Learned estimates of DFT results for known or invented materials

Formula, Space group, Theory, Young modulus [GPa]
rhombohedral SmSBr, #166, ML-r2SCAN+rVV10, 29
tetragonal Sn₄SPo₄, #87, ML-r2SCAN+rVV10, 40
Ba13TlRh2O16, Pnma, ML-r²SCAN, 89
Zr6Cr6NiGe2W9, P21, ML-r²SCAN, 227
monoclinic LiY₂CuSe₄, #10, ML-r²SCAN, 76
RbAgCdSe2, R3, ML-r2SCAN+rVV10, 28
hexagonal Hf₄C₂AsSe, #187, ML-r²SCAN, 295
monoclinic NbV₃F₂₀, #4, ML-r2SCAN+rVV10, 21